| crystal | symmetry | theory | C44 [GPa] |
|---|---|---|---|
| YMgCo2Pt2 | P-3m1, No. 164 | ML-r²SCAN | 48 |
| Ba4Te3S | P2/c, No. 13 | ML-r2SCAN+rVV10 | 27 |
| Ge4SiO4TeSe5 | C2221 | ML-r2SCAN+U | 9 |
| MgFeO2F6 | P63mc, No. 186 | ML-r2SCAN+U+rVV10 | 15 |